Approximate values: calculated results with some random noise added.

For interstitial Pd diffusion in SnO (P4/nmm, tetragonal, tetragonal, q = 0), the (0 0 1) in-plane migration barrier expected from approximate r2SCAN meta-GGA is 0.59 eV.
Property: 3D migration barrier; system: the Y–vacancy pair moving on the In sublattice in In2O3 (Ia-3, cubic, bixbyite, q = -3); approximate r2SCAN meta-GGA value: about 2.16 eV.
The 3D migration barrier that approximate r2SCAN meta-GGA assigns to the Co–vacancy pair moving on the Ti sublattice in Ti (P63/mmc, hexagonal, hcp) (remark: The search reached its limit of time before it had tried every likely hop, so a lower path is likelier than usual) is 0.8 eV.
Evaluating the 3D migration barrier for interstitial Sb diffusion in In2O3 (Ia-3, cubic, bixbyite, q = +5) (remark: In r2SCAN a form with the displaced host atom further from the guest, or the host further rearranged, lies up to 1.4 eV below the lowest compact form) with approximate HSE06 hybrid DFT gives 1.55 eV.
Property: 3D migration barrier; system: interstitial N diffusion in Al2O3 (R-3c, rhombohedral, corundum, q = -3); approximate r2SCAN meta-GGA value: 2.27 eV.
In the case of interstitial He diffusion in In2O3 (Ia-3, cubic, bixbyite, q = 0), the 3D migration barrier from approximate r2SCAN meta-GGA is 1.0 eV.
Using approximate r2SCAN meta-GGA, we find that the 3D migration barrier for the Be–vacancy pair moving on the Zn sublattice in ZnSe (q = -2) is 1.54 eV.
Within the approximate r2SCAN meta-GGA approximation, the 3D migration barrier for Nb migration by the vacancy mechanism in ZrN (Fm-3m, rock-salt, on Zr's site, paired with a vacancy of Zr) takes the value about 4.46 eV.
